Estimated by a model fitted to DFT

Compound; Symmetry; System; Method; Remark; Result
gallium(III) arsenide; F4̄3m; migration of the C_As–Va_As pair, zinc-blende, doubly negative; estimated DFT-r2SCAN; -; migration barrier 2.54 eV
diamond cubic elemental silicon; -; (P_Si + Ag_Si) complex; ML-predicted DFT-HSE06; shallow levels aren't counted; transition level above valence band (0/-1) 0.85 eV
ferroelectric orthorhombic hafnium dioxide; -; (Sc_Hf + Mn_Hf) complex; ML-predicted DFT-HSE06; -; binding energy (positive if they attract) (between neutral defects) 0.79 eV
α-quartz SiO2; P3221; Sb on Si's site next to interstitial Cu; surrogate DFT-HSE06; -; binding energy (positive if they attract) (Fermi level at mid-gap) 0.39 eV
boron nitride; P6₃/mmc; diffusion of interstitial lanthanum, hexagonal, triply positive; ML-DFT-r2SCAN; -; migration barrier 1.07 eV
carborundum; F4̄3m; migration of the Mo_C–Va_C pair, 3C, triply positive; estimated DFT-r2SCAN; -; migration barrier 5.9 eV
tungsten disulphide; P6₃/mmc; diffusion of interstitial tin, bulk 2H, net charge 0; surrogate DFT-HSE06; -; migration barrier 1.29 eV
wurtzite GaN; P63mc; Ba on Ga's site next to P on N's site; ML-estimated DFT-HSE06; shallow levels aren't counted; transition level below conduction band (+4/+1) 2.71 eV